compound, theory, remark, adhesion work (no more than twice the surface energy of the metal) [J m-2]
Cu3Au(111) on Ti-ended PbTiO3(100) (tetragonal perovskite structure), ML-r²SCAN+rVV10, this method failed a lab check, 1.1
LiCl(001)/Pd(001) interface, ML-r²SCAN+rVV10, this method failed a lab check, 0.6
B-terminated TiB2(0001)/Co(0001) interface, ML-r²SCAN+rVV10, this method failed a lab check, 5
CoSi(110)/Al3Sc(111) interface, ML-r²SCAN+rVV10, this method failed a lab check, 2.7
NiAl(110) on KTaO3(110) (cubic perovskite structure), ML-r²SCAN+rVV10, this method failed a lab check, 0.9
Mo(110) on TiSi(110) (FeB structure), ML-r²SCAN+rVV10, this method failed a lab check, 4.0
Nb2O5(111)/TiN(001) interface, ML-r²SCAN+rVV10, this method failed a lab check, 1.4
Mg-terminated KMgF3(001)/Sb(0001) interface, ML-r²SCAN+rVV10, this method failed a lab check, 0.23
HfSi2(111)/Ru(0001) interface, ML-r²SCAN+rVV10, this method failed a lab check, 4.2
Pt(001) on Al-ended Ti3AlC2(0001) (312 MAX structure), ML-r²SCAN+rVV10, this method failed a lab check, 5
SrHfO3(001)/Al(001) interface, ML-r²SCAN+rVV10, this method failed a lab check, 1.4
Nb(110) on TaSi2(0001) (C40 structure), ML-r²SCAN+rVV10, this method failed a lab check, 4.8
BaO-terminated BaSnO3(001)/Pd(111) interface, ML-r²SCAN+rVV10, this method failed a lab check, 0.9
La-terminated La2SiO5(010)/Y(0001) interface, ML-r²SCAN+rVV10, this method failed a lab check, 1.6
Ta-terminated Ta2AlC(0001)/Ga(010) interface, ML-r²SCAN+rVV10, this method failed a lab check, 2.6
Ti2N(110)/CuAu(101) interface, ML-r²SCAN+rVV10, this method failed a lab check, 2.8